Estimates from a network trained on simulations for real and hypothetical materials.

[an ML model of a learned potential] Si–Al–Sc–O–N glass (25.4 at.% Si, 7.2 at.% Al, 5.3 at.% Sc, 47.2 at.% O and 14.9 at.% N): mass density = 2.72 g/cm3
[ML-r2SCAN] MoC (molybdenum monocarbide) [P-6m2] (remark: without LO-TO splitting): ω_max(Γ) = 601 cm-1
[ML-HSE06] AsF2SbSr2Zn2 [P4mm]: ε∞ = 7.29
[ML-r2SCAN+rVV10 with HSE06 band edges] P63/mmc TaS2(0001)/I4/mmm Ba2ZrS4(001) contact (remark: this method failed a lab check): Schottky barrier height for electrons = 1.06 eV
[ML-HSE06] As2CsOTi2 [P4/mmm]: estimated band gap Eg = 0.00 eV
[ML-RPBE] BaBiCs [P-6m2], (11-21) surface plane: γ_surf = 0.17 J m⁻²
[ML-HSE06] BLi3Te3 [Pnma], Si incorporated on the B sublattice (remark: further charges may be stable): transition level ε(+1/0) measured from the VBM = 0.94 eV
[ML-r2SCAN] Tb2Ir2In [C2/c], Tb/Ir site exchange, charge: 0: E_f (close antisite pair) = 3.15 eV
[ML-r2SCAN] Zr3MoN6 [Cmc21], (130) surface, from the bulk band edges: ionisation energy = 5.21 eV
[ML-r2SCAN+rVV10] bilayer AlS (remark: this method failed a lab check): interfacial work of separation = 0.225 J m⁻²
[an ML model of the study of a defect (r2SCAN, against HSE06's band edges, with one trapped carrier's self-interaction removed)] Si3N4 (silicon nitride) [P31c], Au incorporated on the Si sublattice (remark: further charges may be stable): ΔEf of the defect at midgap under optimal growth conditions for its formation = 5.96 eV
[ML-HSE06] kesterite Ag2Se4SiZn, vanadium incorporated on the Zn sublattice (remark: further charges may be stable): transition level ε(+1/0) measured from the VBM = 0.95 eV
[ML-HSE06] CaPu2PoO8 [Pna21]: estimated band gap Eg = 1.95 eV
[ML-r2SCAN] KBaSiTaO6 [F-43m], (100) surface: ionisation energy = 4.21 eV
[ML-r2SCAN] crystalline IrMo on amorphous HfO2 with 7 O/nm² between them (remark: a learned potential made the glass; this method failed a lab check): effective metal work function = 5.27 eV
[ML-r2SCAN with HSE06 band edges] Cu3Se2 in contact with Ge(100) (remark: this method failed a lab check): Schottky barrier height for electrons = 0.55 eV